Surrogate-model predictions

Task: estimate the ML-estimated r2SCAN+rVV10 result for the YAlO3(100)/V(110) interface (remark: this method failed a lab check: a work of adhesion's change between two substrates).
Answer: work of separation 2.33 J/m^2

Q: What does ML-estimated r2SCAN+rVV10 give for Ru(0001) on top of Nb5B6(010)?
A: The work of separation is 5.19 J/m^2.

Task: estimate the ML-estimated r2SCAN+rVV10 result for the Ni2B(101)/Cu(001) interface (remark: this method has passed no lab check, and failed one on pairs that react).
Answer: work of separation 3.87 J/m^2

Q: What does ML-estimated r2SCAN+rVV10 give for ZrB2(11-20) on top of Ti5Si3(10-10)?
A: The work of separation is 4.17 J/m^2.